ML estimates for real and hypothetical materials (not first-principles results).

1. a-SiO2/a-HfO2 interface with Mg–In oxide interlayer (cation ratio 50:50): ML-r²SCAN (remark: a learned potential made the glass; this method failed a lab check; the HfO2 is largely crystalline) threshold voltage shift -0.26 V
2. ZrSi2(021) on an YGa2(0001) substrate: ML-r²SCAN+rVV10 (remark: this method failed a lab check) work of separation 2.7 J/m2
3. a-SiO2/a-HfO2 interface with Ca–Na oxide interlayer (cation ratio 50:50): ML-r²SCAN (remark: a learned potential made the glass; this method failed a lab check; the HfO2 is largely crystalline) threshold voltage shift -1.26 V
4. Ni5O8(100) in C2/m: ML-r²SCAN+U valence band maximum below the vacuum level 6.0 eV
5. Pd(001) on a polar orthorhombic hafnia-structured HfO2(210) substrate: ML-r²SCAN+rVV10 with HSE06 band edges n-type Schottky barrier 3.3 eV
6. Nb6AlPt11Rh10 in P-6m2: ML-r²SCAN formation enthalpy -0.7 eV per atom
7. junction between BaTiO3 and BaZr0.25Ti0.75O3 on a (001) Ba0.5Sr0.5HfO3 substrate: an ML model of a dielectric-dependent hybrid + SOC (remark: this method failed a lab check) valence band step from BaZr0.25Ti0.75O3 to BaTiO3 0.3 eV
8. Mg0.5Si0.38Ti0.06Al0.06O1.47 glass: ML-HSE06 (remark: a learned potential made the glass) predicted energy gap including band tails 4.8 eV